compound	theory	remark	n-type Schottky barrier height [eV]
CoSn2 on top of In2AsP(001)	ML-r²SCAN with HSE06 band edges	this method failed a lab check	0.0